Machine-learning estimates, not calculations

When a defect pair of substitutional Al and substitutional Pd (Al_{Si}–Pd_{Si}) in diamond cubic Si is calculated with ML-predicted DFT-HSE06, the binding energy (positive if they attract) (Al_Si(-1) + Pd_Si(+1) → Al_Si–Pd_Si(0)) is 0.91 eV.
When a defect pair of a substitutional Al impurity at the Ti site and a substitutional Sc impurity at the Ti site (Al_{Ti}–Sc_{Ti}) in rutile TiO2 is calculated with ML-predicted DFT-HSE06, the binding energy (positive if they attract) (Al_Ti(-1) + Sc_Ti(-1) → Al_Ti–Sc_Ti(-2)) is -0.08 eV.
When Mn on Ge's site next to Sn on Ge's site in rutile GeO2 in P42/mnm is calculated with surrogate DFT-HSE06, the binding energy (positive if they attract) (Mn_Ge(-1) + Sn_Ge(0) → Mn_Ge–Sn_Ge(-1)) is 0.04 eV.
We ran estimated DFT-HSE06 on Nb on Al's site next to Y on Al's site in wurtzite AlN in P63mc and found that its binding energy (positive if they attract) (Nb_Al(+1) + Y_Al(0) → Nb_Al–Y_Al(+1)) is 0.23 eV.